{"compound": "Bi(0001)–TaN-terminated Ta2N(−12−11) interface", "method": "ML-r2SCAN+rVV10", "remark": "this method failed a lab check", "ideal work of separation (W_sep) [J/m^2]": 1.52}
{"compound": "interface of Al0.5Ga0.5As0.4375Sb0.5625 with InP, coherently strained to (001)-oriented GaAs", "method": "ML-HSE06 + spin-orbit coupling", "remark": "this method failed a lab check", "valence band lineup (Al0.5Ga0.5As0.4375Sb0.5625 measured from InP) [eV]": 0.81}
{"compound": "a-SiO2/a-HfO2 interface with Th–Zr oxide interlayer (cation ratio 75:25)", "method": "ML-r2SCAN", "remark": "a learned potential made the glass; this method failed a lab check; the HfO2 is largely crystalline", "threshold voltage shift [V]": -0.334}
{"compound": "glassy Ca/Zr-doped B2O3 (12 cation % Ca and 10 cation % Zr)", "method": "ML-r2SCAN+rVV10", "remark": "a learned potential made the glass", "mass density ρ_m [g/cc]": 2.57}